Q: What does ML-r²SCAN give for Ni9 S8 in P1?
A: The predicted band gap is 0.00 eV.

Task: estimate the ML-r²SCAN result for amorphous Al55Y45 oxynitride with 23% N (remark: a learned potential made the glass).
Answer: formation energy -2.90 eV/atom